{"formula": "Bi2 S2 Te1", "sg": "R-3m, no. 166", "case": "point defect Va(Bi) (q = 0), at the Bi-rich extreme", "xc": "ML-r2SCAN+rVV10", "formation energy [eV]": 2.95}
{"formula": "Al1 As3 Ga2", "sg": "Cc, no. 9", "case": "point defect Va(Al) (q = 0), at the Al-rich extreme", "xc": "ML-r2SCAN+rVV10", "formation energy [eV]": 4.29}
{"formula": "SrO2 (strontium peroxide)", "sg": "I4/mmm, no. 139", "case": "point defect Va(Sr) (q = 0), at the Sr-rich extreme", "xc": "ML-r²SCAN", "formation energy [eV]": 7.54}
{"formula": "C1 Ga1 Hf2", "sg": "P63/mmc, no. 194", "case": "point defect Va(Ga) (q = 0), at the Ga-rich extreme", "xc": "ML-r²SCAN", "formation energy [eV]": 2.88}
{"formula": "B5 C2 Mg1 N3", "sg": "Cmcm, no. 63", "case": "point defect Va(N) (q = 0), at the N-rich extreme", "xc": "ML-r²SCAN", "formation energy [eV]": 6.87}
{"formula": "Ge4 Mn12 N3", "sg": "P4/m, no. 83", "case": "point defect Va(Mn) (q = 0), at the Mn-rich extreme", "xc": "ML-r²SCAN", "formation energy [eV]": 0.70}
{"formula": "TlFeVSe3", "sg": "P21/m", "case": "neutral Se vacancy, Se-rich", "xc": "ML-r2SCAN+rVV10", "formation energy [eV]": 2.50}
{"formula": "In1 O2 Sn1", "sg": "P63/mmc, no. 194", "case": "point defect Va(Sn) (q = 0), at the Sn-rich extreme", "xc": "ML-r2SCAN+rVV10", "formation energy [eV]": 0.84}
{"formula": "BeZrS3", "sg": "Pnma", "case": "neutral Be vacancy, Be-rich", "xc": "ML-r²SCAN", "formation energy [eV]": 3.91}
{"formula": "B6 Rh1 Se2", "sg": "Pm, no. 6", "case": "point defect Va(B) (q = 0), at the B-rich extreme", "xc": "ML-r²SCAN", "formation energy [eV]": 0.64}
{"formula": "Cd1 Ge1 O1", "sg": "P4/nmm, no. 129", "case": "point defect Va(O) (q = 0), at the O-rich extreme", "xc": "ML-r²SCAN", "formation energy [eV]": 3.47}
{"formula": "Al1 Fe1 Ga2", "sg": "P21/c, no. 14", "case": "point defect Va(Ga) (q = 0), at the Ga-rich extreme", "xc": "ML-r²SCAN", "formation energy [eV]": 1.91}